# Machine-learning estimates (not calculations)

Pa3Cr4C3 [P4/nmm]
functional: ML-r2SCAN
shear modulus G: 84 GPa

La3Ru2Ge3 [Cmcm]
functional: ML-r2SCAN
shear modulus G: 36 GPa

GeTa2O6 [Cc]
functional: ML-r2SCAN+rVV10
shear modulus G: 75 GPa

TaCoAu6 [C2/m]
functional: ML-r2SCAN
shear modulus G: 38 GPa

Li4Y3ScTe8 [R-3m]
functional: ML-r2SCAN+rVV10
shear modulus G: 24 GPa

KAgZnTe2 [Pnma]
functional: ML-r2SCAN
shear modulus G: 14 GPa

K2TiSi3O9 [R3]
functional: ML-r2SCAN
shear modulus G: 41 GPa

KRb2PuVOF8 [P-1]
functional: ML-r2SCAN+U
shear modulus G: 19 GPa